Surrogate-model predictions

Calculations on Cmcm ScGe2(010) on I4/mmm WSi2(110) with ML-r2SCAN+rVV10 yield a work of separation of 3 J/m².

Calculations on Li2Se(110) (Fm-3m) covered by LaNi2(110) (Fd-3m) with ML-r2SCAN+rVV10 (remark: this method failed a lab check: work of separation) yield a work of separation of 0.95 J/m².

With ML-r2SCAN+rVV10, we obtain for SnF4(001) (I4/mmm) covered by LaSb(100) (Fm-3m) (remark: this method failed a lab check: work of separation) a work of separation of 0.91 J/m².

Calculations on SrO(100) (Fm-3m) covered by LaSF(101) (P4/nmm) with ML-r2SCAN+rVV10 yield a work of separation of 0.52 J/m².